crystal  space group  method  remark  result
crystalline Ru₃Pt in contact with a-Al₂O₃, with 4.5 O/nm² at the interface  -  ML-DFT (r2SCAN)  a learned potential made the glass; this method failed a lab check  effective work function 5.80 eV
Bi1 La3 Pd8  R3m  ML-DFT (r2SCAN)  -  plasma frequency 2.09 eV